Estimates, from a fitted model

Columns: ML-estimated band gap energy [eV]; ML-estimated highest optical phonon frequency [wavenumbers]; ML-estimated atomic volume [Å³]; ML-estimated bulk modulus [GPa]; ML-estimated Debye temperature [K]
YGaBa2S5 (Pnma, orthorhombic) is 3.2, 400, 25.9, 49.9, 270
Li2CdPtO4 is 2.2, 600, 10.60, 112, 355
ZnSiAg2Se4 is 2.4, 420, 23.7, 55, 204
AlCsGeTe4 is 1.3, 340, 37.2, 15.2, 140
C46F32 is 3.3, 1900, 12.38, 9.8, 233
HfTeO (P4/nmm) is 1.3, 540, 20.0, 49.1, 223
AgW3(BiO3)4 is 2.4, 810, 14.74, 77, 247
H1.84Ge0.16 is 9.2, 3000, 11.67, 3.29, 201